ML estimates for possibly hypothetical materials (not first-principles results).

With ML-r²SCAN, we obtain for MgW6O12 (space group R-3) a direction-averaged coefficient of linear thermal expansion (CLTE) at room temperature of 4.5 ×10⁻⁶ K⁻¹.
With ML-HSE, we obtain for KInSb2 (space group Pna21) an estimated electronic band gap of 1.05 eV.